Calculated results with some random noise added

Formula & Symmetry & Case & Functional & Result \\
\hline
diamond-cubic Ge & Fd$\bar{3}$m & Sb at a substitutional site paired with As at a substitutional site & approximate hybrid DFT (HSE06) & binding energy for E$_F$ at the CBM (energy released on pairing) 0.11 eV \\
diamond cubic Si & Fd$\bar{3}$m & Sb at a substitutional site paired with Sb at a substitutional site & approximate hybrid DFT (HSE06) & binding energy for $\mathrm{Sb_{Si}}^{+1}$ + $\mathrm{Sb_{Si}}^{+1}$ ⇌ ($\mathrm{Sb_{Si}}$–$\mathrm{Sb_{Si}}$)$^{+2}$ (energy released on pairing) -0.16 eV \\